Estimates for ideal, clean interfaces

C40 TaGe2 (0001)/cubic TiN (100) interface | ML-estimated r2SCAN+rVV10 | work of separation: 1.86 J/m²
tetragonal NbP (101)/phase III KNO3 (11-20) interface | ML-estimated r2SCAN+rVV10 (remark: this method failed a lab check: work of separation) | work of separation: 0.96 J/m²
tetragonal Hf2Ge (112)/cubic YZn (100) interface | ML-estimated r2SCAN+rVV10 | work of separation: 2.87 J/m²
cubic TiIr3 (111)/tetragonal SnO (001) interface | ML-estimated r2SCAN+rVV10 (remark: this method failed a lab check: work of separation) | work of separation: 1.87 J/m²
cementite-type Cr3C (011)/orthorhombic Ir2Si (001) interface | ML-estimated r2SCAN+rVV10 | work of separation: 5.02 J/m²
hexagonal Dy (0001)/orthorhombic Ag3Sn (001) interface | ML-estimated r2SCAN+rVV10 | work of separation: 2.49 J/m²
Fm-3m TiC(100) on C2/m TaAs2(20-1) | ML-estimated r2SCAN+rVV10 | work of separation: 1.32 J/m²
tetragonal NbPd3 (001)/cubic Yb (110) interface | ML-estimated r2SCAN+rVV10 | work of separation: 2.56 J/m²
fcc Co (111)/trigonal MgCl2 (0001) interface | ML-estimated r2SCAN+rVV10 (remark: this method failed a lab check: work of separation) | work of separation: 0.32 J/m²
cubic NaBr (100)/rhombohedral RbTbSe2 (10-11) interface | ML-estimated r2SCAN+rVV10 | work of separation: 0.26 J/m²
tetragonal TiAl (001)/cubic BaMoO3 (110) interface | ML-estimated r2SCAN+rVV10 | work of separation: 3.37 J/m²
hexagonal TaB2 (10-11)/hexagonal ScB2 (10-11) interface | ML-estimated r2SCAN+rVV10 | work of separation: 5.63 J/m²
Pm-3m TbMg(110) on Fm-3m Pt(110) | ML-estimated r2SCAN+rVV10 | work of separation: 5.04 J/m²
hexagonal Hf (10-11)/trigonal Sc2C (01-11) interface | ML-estimated r2SCAN+rVV10 | work of separation: 2.79 J/m²
hexagonal MnBi (10-10)/cubic Sc3InN (110) interface | ML-estimated r2SCAN+rVV10 | work of separation: 1.95 J/m²
tetragonal PdHg (110)/C15 PrMg2 (110) interface | ML-estimated r2SCAN+rVV10 | work of separation: 2.41 J/m²
I4/m Ti5Te4(110) on P-3m1 SrZn2As2(0001) | ML-estimated r2SCAN+rVV10 (remark: this method failed a lab check: work of separation) | work of separation: 0.66 J/m²
P63/mcm Sc5Si3(0001) on Im-3m Fe(111) | ML-estimated r2SCAN+rVV10 | work of separation: 3.65 J/m²
P6/mmm TiB2(0001) on Pm-3m YAg(110) | ML-estimated r2SCAN+rVV10 | work of separation: 3.7 J/m²
rhombohedral AgInO2 (01-12)/trirutile Bi2MgO6 (110) interface | ML-estimated r2SCAN+rVV10 | work of separation: 1.68 J/m²
orthorhombic Ni3B (010)/hexagonal WC (11-20) interface | ML-estimated r2SCAN+rVV10 | work of separation: 5.03 J/m²
cubic Ca (110)/hexagonal AlB2 (0001) interface | ML-estimated r2SCAN+rVV10 | work of separation: 2.56 J/m²
hexagonal Ru (0001)/apatite Ca5P3O12F (10-11) interface | ML-estimated r2SCAN+rVV10 (remark: this method failed a lab check: work of separation) | work of separation: 0.82 J/m²
Pt (001)–MoB (112) interface | ML-estimated r2SCAN+rVV10 (remark: this method has passed no lab check, and failed one on pairs that react) | work of separation: 4.59 J/m²